Surrogate-model predictions

## Sc(0001) deposited on NbSi₂(112̄1)
ML-predicted r2SCAN+rVV10 results
remark: this method has passed no lab check, and failed one on pairs that react
work of interfacial separation per unit area: 3.79 J/m2